## Sc5Si3 in contact with Si(001)
ML-r²SCAN results
interface energy per unit area: 0.8 J m⁻²

## Zr5Ge2Si (103) in I4/mcm, #140
ML-r²SCAN results
WF: 3.7 eV